Machine-learning estimates, not calculations

Calculations on substitutional F on the C sublattice next to Sc substituting for C in 4H-SiC with estimated HSE06 yield a binding energy (positive if they attract) (between neutral defects) of 3.26 eV.
With ML-estimated HSE06, we obtain for a complex of Sr on the Al site and W in place of one Al atom in α-Al2O3 a binding energy (positive if they attract) (Sr_Al(-1) + W_Al(0) → Sr_Al–W_Al(-1)) of 0.21 eV.
With surrogate HSE06, we obtain for K on the Hf site paired with Ta on the Hf site in m-HfO2 an energy lowering upon pairing, K_Hf(-3) + Ta_Hf(0) → K_Hf–Ta_Hf(-3) of 0.25 eV.